Sr₃Co₂O₆ (space group R3̄c) | ML-r2SCAN+rVV10 | largest atomic moment 2.67 μB
RuO (space group P4/mmm) | ML-OFR2 | largest atomic moment 0.43 μB